Learned estimates of DFT results for materials that may not exist (not simulated directly).

[ML-r2SCAN+rVV10] Sn(100)/WSSe monolayer (S side down) contact: rigid work of separation = 0.4 J m-2
[ML-r2SCAN+U] MnF2 (space group Pbcn), (100) surface: surface energy = 0.6 J m-2
[ML-r2SCAN] Si–Nb–Ti–O–N glass (16 at.% Si, 15 at.% Nb, 2.3 at.% Ti, 52 at.% O and 14.7 at.% N) (remark: a learned potential made the glass): per-atom formation energy = -2.4 eV atom⁻¹
[ML-r2SCAN] bct In, tin dissolved at low concentration: impurity solution energy relative to its pure element = 0.4 eV
[an ML model of the study of a defect (r2SCAN, against HSE06's band edges)] CdZnSi2P4 (space group I-4), interstitial N (remark: further charges may be stable): defect formation energy E_f (EF at midgap, most favorable chemical potentials) = 3.1 eV
[ML-r2SCAN+rVV10 with HSE06 band edges] P2_1/m Bi2In4S9(100) on top of Pnnm CaBr2(110): valence band offset of Bi2In4S9 with respect to CaBr2 = 0.6 eV
[ML-r2SCAN] (102)-oriented Li2GaBSe4 surface (space group I-4, no. 82): surface energy = 0.4 J m-2
[ML-r2SCAN with hybrid band edges] amorphous Ta0.9Ge0.1O2.45/InAlAs2 gate stack (remark: a learned potential made the glass; this method failed a lab check): electron injection barrier = 1.0 eV
[ML-RPBE] (101)-oriented U(P2S6)2 surface (space group I4_1/a, no. 88): RPBE adsorption energy of H = 0.3 eV
[ML-r2SCAN+rVV10] Re(0001)/Mo-terminated MoB2(0001) interface (remark: this method failed a lab check): interfacial cleavage energy = 5.6 J m-2
[ML-HSE06 with spin–orbit coupling] GaAs0.3125Sb0.6875/In0.4375Al0.5625As heterojunction, strained to GaAs (110) (remark: this method failed a lab check): valence band offset of GaAs0.3125Sb0.6875 with respect to In0.4375Al0.5625As = 1.0 eV
[ML-r2SCAN+U] (201)-oriented Nd8GaCr7Se24 surface (space group P-1, no. 2) (remark: 4f levels left out): IP = 5.3 eV
[ML-HSE06] TiSi4Ag2N2Cl16 (space group I-4, no. 82): predicted band gap = 3.2 eV
[ML-r2SCAN+U] La3Ag3O3F11 (space group C2, no. 5): predicted band gap = 0.4 eV
[ML-r2SCAN+rVV10] LiEuN (space group P42/mmc): formation enthalpy = -0.8 eV atom⁻¹
[ML-r2SCAN+rVV10 with HSE06 band edges] I4/mcm Zr2Si(211)/F-43m InAs(110) (remark: this method failed a lab check): φBn = -0.4 eV
[ML-r2SCAN on a learned potential's paths] Rh4Zn5 (space group I4/mmm, no. 139), Zn(i) migration, path: the easiest: migration barrier = 0.3 eV
[ML-r2SCAN] Fe2PdGe (space group F-43m, no. 216), neutral palladium-site vacancy (V(Pd)), μ_Pd at the Pd-rich limit: formation energy E_f = 0.5 eV
[ML-r2SCAN] Ac4Al11Zn18In3Ga20 (space group C2/m, no. 12): B0 = 72 GPa
[ML-r2SCAN+rVV10 with HSE06 band edges] Ru(0001)/WSSe monolayer (Se side down) contact (remark: this method failed a lab check): φBn = 1.0 eV
[ML-r2SCAN+rVV10] GeSbSeS glass (atomic ratio Ge:Sb:Se:S = 13:45:35:7) (remark: a learned potential made the glass): mass density ρm = 5.2 g/cc
[ML-HSE06 with spin–orbit coupling] Si0.28125Ge0.71875/AlAs heterojunction, strained to GaAs (001) (remark: this method failed a lab check): valence band offset of Si0.28125Ge0.71875 with respect to AlAs = 1.0 eV
[ML-r2SCAN with HSE06 band edges] Nd2Sn2O7 (space group C2, no. 5), aluminum dopant on a tin site (Al(Sn)) (remark: further charges may be stable; 4f levels left out): (0/-1) thermodynamic transition level above the valence band edge = 1.1 eV
[ML-PBEsol] Nb2TaGe2 (space group P4/mbm): B0 = 199 GPa